## triclinic Ra3CaSb2O9(010) surface (space group P-1, no. 2)
ML-r²SCAN results
ionization potential: 4.51 eV